Formula  Symmetry  Functional  Remark  Result
TlEu2At5  P21/c  ML-r2SCAN+rVV10  -  energy separation to the next valence band of the same spin 0.000 eV
CaHf2UO8  #65  ML-r²SCAN  -  valence-band separation Ev1 − Ev2 0.271 eV
K2ZnGePb3Se2S8  #2  ML-HSE06+D3  -  predicted smallest valence-to-conduction band separation at the same k-point 2.55 eV
amorphous aluminum silicon zirconium oxide (Al0.68Si0.22Zr0.1O1.66)  -  ML-r2SCAN+rVV10  a learned potential made the glass  bond length averaged over all bonds 1.816 angstrom